Values estimated by a neural network (not simulated directly):

[ML-r2SCAN+U] cerium aluminum vanadium oxide (Ce2AlVO6) (P2_1/c, no. 14): average electron effective mass = 6.4 m_0
[ML-DFT-HSE06] BaNi2(NbO4)2(01-15) surface (R-3, no. 148), from the bulk band edges: ionization energy = 7.89 eV
[ML-r2SCAN+rVV10] As(0001)/1L-GeS contact: unrelaxed interfacial cleavage energy = 0.32 J/m²
[ML-DFT-HSE06] calcium strontium oxide (Ca2SrO3) (P-3m1, no. 164): electronic part of the relative permittivity (εel) = 3.36